Machine-learning estimates for known or invented materials.

Sc₄Sb₃Se (201) surface (Cmmm, orthorhombic); ML-RPBE; E_ads(N) from RPBE: 0.50 eV
Co₄O₅ (201) surface (P4₂/nmc, tetragonal); an ML model of the study of adsorption in HSE06+D4 (starting from r2SCAN's structures); OH adsorption energy (HSE06+D4): 0.05 eV
ordered In₀.₇₅Ga₀.₂₅ (110) surface (Fm3̄m, cubic); ML-BEEF-vdW, on RPBE's structures; E_ads of HCOO (BEEF-vdW): -0.92 eV
Ni₂Cu₃LaGe₁₁ (102) surface (Pmmn, orthorhombic); ML-RPBE; E_ads of CO (RPBE): -0.80 eV
SrMg2Bi2 (P-3m1), (10-11) surface; ML-RPBE; E_ads(H) from RPBE: 1.14 eV
InAu₄Sr₂Si₃ (101) surface (P4̄m2, tetragonal); an ML model of the study of adsorption in HSE06+D4 (starting from r2SCAN's structures); H adsorption energy (HSE06+D4): -0.40 eV
Zr₂S (001) surface (C2/m, monoclinic); an ML model of the study of adsorption in HSE06+D4 (starting from r2SCAN's structures); S adsorption energy (HSE06+D4): -3.34 eV
Ni₃Sc (111) surface (Pm3̄m, cubic); an ML model of the study of adsorption in HSE06+D4 (starting from r2SCAN's structures); CO adsorption energy (HSE06+D4): -2.64 eV
Ga₃S₂ (101̄1) surface (R32, rhombohedral); an ML model of the study of adsorption in HSE06+D4 (starting from r2SCAN's structures); S adsorption energy (HSE06+D4): -0.23 eV
SiZr₄N₅ (011̄2) surface (R3̄m, rhombohedral); ML-RPBE; E_ads(C) from RPBE: 2.42 eV
Cs8ZnH5RuF10 (Cc), (010) surface; ML-r²SCAN; r2SCAN E_ad(NH₃): -0.83 eV
Ni₂GaRu₂Er₃ (010) surface (Cmcm, orthorhombic); ML-RPBE; E_ads(H) from RPBE: -0.65 eV
Mg₄Y₂C₃Se (010) surface (P2/c, monoclinic); ML-r²SCAN; r2SCAN-calculated hydrogen adsorption energy ΔE_H: -0.95 eV
CaMg4O8 (R-3m), (0001) surface; ML-r²SCAN; r2SCAN E_ad(NH₃): -1.44 eV
Au₇Pt₅ (001) surface (C2/m, monoclinic); an ML model of the study of adsorption in HSE06 (starting from r2SCAN's structures); ΔE_ads(CO) at the HSE06 level: -0.86 eV
ZnBe₂Na₃P₃ (112) surface (Cmcm, orthorhombic); ML-r²SCAN; r2SCAN-calculated hydrogen adsorption energy ΔE_H: 0.42 eV